To the reader: each result here is what a machine-learned model estimates the named functional would give, not a calculation or measurement. Some random noise has been added.

The surrogate DFT-r2SCAN best-site segregation energy for Mg occupying one Si site at the buried interface of BaGe6-covered Si (110) (remark: an idealized interface) is about -3.1 eV.
With the surrogate DFT-r2SCAN functional, the interface segregation energy (referenced to the dopant inside the semiconductor, negative if the best interface site attracts it) for substitutional In where Ti3Cu4 (relaxed from COD 1525233) meets Si (110) (remark: an idealized interface) works out to about -1.32 eV.
In the case of interstitial Cl where Sr meets Si (110) (remark: an idealized interface), the interfacial segregation energy from surrogate DFT-r2SCAN is about -7.2 eV.
The table lists the surrogate DFT-r2SCAN segregation energy for Sc on Si (100) with a single Sc interstitial at the interface (remark: an idealized interface) as -2.12 eV.
Within the surrogate DFT-r2SCAN approximation, the segregation energy (dopant energy at the best interface site minus that inside the semiconductor) for interstitial C in the interfacial region of Zr5Ge3 (Mn5Si3 type)/Ge (111) (remark: an idealized interface) takes the value -6.8 eV.
When an interstitial Ag atom at the plane of contact between HfOs and Si (110) (remark: an idealized interface) is treated with surrogate DFT-r2SCAN, the interfacial segregation energy is -1.6 eV.
Going by surrogate DFT-r2SCAN, the bulk-to-interface segregation energy for amorphous Y2O3 on Si (100) with the Ga_Si substitutional defect at the interface (remark: an idealized interface; a learned potential made the glass) should be about -0.01 eV.
Density functional theory with surrogate DFT-r2SCAN puts the minimum segregation energy (interface minus semiconductor interior, at the most favourable site) for an interface between NbNi3 and Si (100) containing Sn on the Si sublattice (remark: an idealized interface) at -0.1 eV.
For an interstitial Sc atom in the interfacial region of amorphous HfTiO4/Si (100) (remark: an idealized interface; a learned potential made the glass), we find the surrogate DFT-r2SCAN segregation energy per dopant atom to be about -2.9 eV.
Applied to amorphous PrYO3 on Ge (100) with the Sc interstitial at the interface (remark: an idealized interface; a learned potential made the glass), surrogate DFT-r2SCAN gives the interfacial segregation energy as -4.3 eV.
Next is interstitial Pd located at the SiGe (110)/Cr (bcc) boundary (remark: an idealized interface), where surrogate DFT-r2SCAN puts the interface segregation energy (referenced to the dopant inside the semiconductor, negative if the best interface site attracts it) at -1.7 eV.
Turning to a single Cr interstitial where HfN meets Si (111) (remark: an idealized interface), the surrogate DFT-r2SCAN interfacial segregation energy amounts to -0.87 eV.
